| Crystal | Symmetry | Functional | Work function φ [eV] |
|---|---|---|---|
| PtIr2Tb2(011) surface | Immm | ML-r2SCAN meta-GGA | 3.8 |